Calculated results with some random noise added

At the approximate HSE06 level, a Ta_Hf substitution beside S substituting for O in monoclinic HfO2 (remark: S_O–Ta_Hf(+5) may not be converged; the host may rearrange around S_O–Ta_Hf(+5); a level of S_O–Ta_Hf may be missing) shows an energy of the +5/+3 transition below the conduction band bottom of 4.5 eV.